Estimated by a model fitted to DFT

TaC (100) (Fm-3m)/ThRh3 (100) (Pm-3m) stack / ML-estimated r2SCAN+rVV10 / interface separation energy 4 J/m²
CuS2 (100) (Pa-3)/Ba2NF (10-14) (R-3m) stack / ML-estimated r2SCAN+rVV10 (remark: this method failed a lab check: work of separation) / interface separation energy 1.4 J/m²
Rh (100) (Fm-3m)/BaTiO3 (100) (P4mm) stack / ML-estimated r2SCAN+rVV10 (remark: this method failed a lab check: work of separation) / interface separation energy 1.9 J/m²
TaRu (110) (P4/mmm)/ScB2 (11-20) (P6/mmm) stack / ML-estimated r2SCAN+rVV10 / interface separation energy 4.8 J/m²